# Predictions of a model fitted to DFT (not first-principles results)

formula & theory & valence offset (film less substrate) [eV] \\
\hline
trigonal MgI$_{2}$(0001) on top of tetragonal Ba$_{2}$ZrO$_{4}$(001) & ML-r2SCAN+rVV10 with HSE06 band edges & -1.76 \\
orthorhombic Rb$_{2}$S$_{3}$(110) on top of rhombohedral Ba$_{2}$BiSbO$_{6}$(11$\bar{2}$0) & ML-r2SCAN+rVV10 with HSE06 band edges & 0.61 \\
tetragonal XeF$_{2}$(101) on top of cubic Xe(100), fit 4 & ML-r2SCAN+rVV10 with HSE06 band edges & -0.51 \\
Fm-3m Mg2Si(111) on Fm-3m PbS(100), fit 2 & ML-r2SCAN+rVV10 with HSE06 band edges & 0.61 \\